Compound, Space group, Theory, Remark, Result
Sr9WO9, "P4/mmm, tetragonal", ML-r2SCAN, -, estimated band gap Eg 0.00 eV
"Co–Y–Ga metallic glass (76 at.% Co, 19 at.% Y and 5 at.% Ga)", -, ML-r2SCAN, a learned potential made the glass; the modulus is about 15% above a fully relaxed glass's, E 98 GPa
La2Sn5 on AlSb(001), -, ML-r2SCAN with HSE06 band edges, this method failed a lab check, n-type Schottky barrier 0.67 eV
"a-Si-Al-Ta-O-N (cation ratio Si:Al:Ta = 67:17:16, N/(N+O) = 0.43)", -, ML-r2SCAN, a learned potential made the glass, εs 8.5
"a-Ge–Sb–Se–S (28 at.% Ge, 22 at.% Sb, 12 at.% Se and 38 at.% S)", -, ML-r2SCAN with HSE06's shift, a learned potential made the glass; this method failed a lab check, estimated Tauc gap energy ET 0.98 eV
AgMgIn2V3O12, "C2/c, monoclinic", ML-r2SCAN, -, estimated band gap Eg 2.36 eV
Bi3O4Br(121) surface, "Pnna, orthorhombic", ML-r2SCAN+D4, -, surface energy σ 0.43 J m-2
MgSc2S4 (100)/GeO2 (001) [P41212] interface, -, ML-r2SCAN+rVV10 with HSE06 band edges, -, barrier height for holes going from MgSc2S4 to GeO2 2.54 eV